Estimated by a model fitted to DFT

ML-HSE06 gives a vacancy on the Hf sublattice and W on the Zr sublattice on neighbouring sites in Hf0.5Zr0.5O2 in hafnia's polar orthorhombic form, with Hf and Zr in alternate (001) planes a neutral complex dissociation energy of 4.29 eV.
ML-HSE06 predicts that Ba in place of one Hf atom next to a N interstitial in monoclinic HfO2 (remark: shallow levels aren't counted) has a thermodynamic 0/-1 level above the valence band of 2.4 eV.
estimated HSE06 predicts that a complex of the S_O substitutional defect and Al at a site normally held by Zr at nearest-neighbour separation in monoclinic ZrO2 has a Fermi-level-dependent binding energy at the host's own trapped hole's level of 3.16 eV.
estimated HSE06 predicts that a nearest-neighbor pair of Fe in place of one W atom and B replacing a W atom in bulk 2H-WSe2 has a binding energy when E_F lies at the valence band's top of 0.24 eV.